Estimates, from a fitted model

# ML-estimated band-gap energy [eV]; ML-estimated formation enthalpy [eV/atom]; ML-estimated shear modulus [GPa]; ML-estimated bulk modulus K [gigapascals]
Cl₆O₂₅Sb₂Zn₅: 4.94 -0.58 15.4 28
NO₅ScV₂: 2.10 -2.55 43.0 100
KS₆Zr₂: 2.00 -1.54 17.9 31
CsLuO₈Te₃: 3.52 -1.85 20.6 35
NaTb₀.₁Y₀.₉Te₄O₁₀: 3.87 -1.74 23.5 40
Cs5Bi(AsSe3)4: 1.42 -0.68 7.6 14
Sb₂S₀.₃₈Se₂.₆₂: 1.18 -0.25 14.7 30
HgSe₀.₀₆Br₀.₉₄: 2.41 -0.52 7.5 19
Ag₂CdSe₄Si: 2.01 -0.43 15.0 52
AgCdS₃Y: 2.41 -1.26 23.0 61
Ag₂O₃Zr: 2.65 -1.91 32.8 110
Al₀.₃₄Ga₁.₅₂In₀.₀₂₈Sc₀.₁₁₂O₃: 5.25 -2.53 81 180
MnNa₂O₈Se₂: 3.66 -1.48 22.8 45
BaHfTe₃: 0.47 -1.40 20.8 43
I₃InSe₂Sn₂ [Cmcm]: 1.68 -0.51 11.2 23
Ag₂Rb₂Se₄Ti: 1.90 -0.99 12.4 23
AuI₃: 1.00 -0.06 6.9 13
Cs₆CdS₃.₆Se₀.₄: 2.83 -1.27 7.3 18
Hf₀.₉Si₀.₁Tl₂PbSe₄: 1.16 -0.77 14.5 33
FeRh₀.₈In₀.₂TeO₆: 1.81 -1.32 84 190
Ba₃BrS₄Tl: 2.63 -1.85 17.3 34
F₈In₃: 6.30 -2.73 20.1 17
As₂Ba₃: 0.85 -1.24 16.2 34
TbSbO4: 4.09 -2.68 68 160